Estimates, from a fitted model

Columns: ML-estimated lattice constant c [Angstrom]; ML-estimated bulk modulus B [gigapascals]
tetragonal TiZrGe (P4/nmm, tetragonal): 8.85 119
P-31m NbPb3F6: 8.74 43.0
hexagonal Nb0.1Mo0.9Se2 (P63/mmc, hexagonal): 17.32 46.6
hexagonal Nd2P7Cu9Cd3 (P-6, hexagonal): 4.290 98
trigonal CrAg4Cs2O6 (P-3m1, trigonal): 7.77 37.1
P4/nmm LaZrSn: 10.15 62
P4/mmm SmMnGa5: 7.55 83
hexagonal Fe1.94Rh0.06P (P-62m, hexagonal): 3.826 169